Learned estimates of DFT results

- rhombohedral Ti2Ta5Hf4Sb [R32]: ML-DFT-r2SCAN estimated band gap 0.00 eV